Estimated by a model fitted to DFT

[ML-predicted HSE06] rutile (TiO2), 1NN complex of Ti at an interstitial site with an interstitial O atom (remark: shallow levels aren't counted): energy of the 0/-1 transition above the valence band top = 3.3 eV
[estimated HSE06] monoclinic HfO2, Y on Hf's site next to a vacancy of Hf (remark: shallow levels aren't counted): energy of the -1/-3 transition above the valence band top = 2.16 eV